Machine-learning estimates, not calculations

1. As(0001)/TiO$_{2}$(101) (I4$_{1}$/amd) interface: surrogate r2SCAN+rVV10 (remark: this method failed a lab check: work of separation) interfacial work of separation 0.31 J/m²
2. MgWO$_{4}$(110)/cubic ZrO$_{2}$(110) interface: surrogate r2SCAN+rVV10 interfacial work of separation 2.54 J/m²
3. ZrSi$_{2}$(021)/Cr$_{2}$AlC(0001) interface: surrogate r2SCAN+rVV10 interfacial work of separation 4.4 J/m²
4. Ti$_{6}$O(0001)/CaI$_{2}$(0001) interface: surrogate r2SCAN+rVV10 (remark: this method failed a lab check: work of separation) interfacial work of separation 0.36 J/m²
5. Ag(110)/Ta$_{2}$C(01-11) interface: surrogate r2SCAN+rVV10 interfacial work of separation 2.31 J/m²
6. Sc$_{5}$Ge$_{3}$(10-10)/TiB$_{2}$(0001) interface: surrogate r2SCAN+rVV10 interfacial work of separation 4.6 J/m²
7. Cmcm HfTe5(010) on Fm-3m HgF2(111): surrogate r2SCAN+rVV10 (remark: this method failed a lab check: work of separation) interfacial work of separation 0.44 J/m²
8. Ti$_{3}$B$_{4}$(001)/Ba$_{4}$Ta$_{2}$O$_{9}$(10-12) interface: surrogate r2SCAN+rVV10 (remark: this method failed a lab check: work of separation) interfacial work of separation 1.11 J/m²
9. NdSe(100)/PtS$_{2}$(0001) interface: surrogate r2SCAN+rVV10 (remark: this method failed a lab check: work of separation) interfacial work of separation 1.31 J/m²
10. Al(100)/OsSb$_{2}$(010) interface: surrogate r2SCAN+rVV10 (remark: this method failed a lab check: work of separation) interfacial work of separation 1.81 J/m²
11. Fd-3m NdMg2(111) on R3m InSe(0001): surrogate r2SCAN+rVV10 (remark: this method failed a lab check: work of separation) interfacial work of separation 1.67 J/m²
12. Sb$_{2}$Te$_{2}$Se(0001)/XeF$_{3}$(10-1) interface: surrogate r2SCAN+rVV10 interfacial work of separation 0.2 J/m²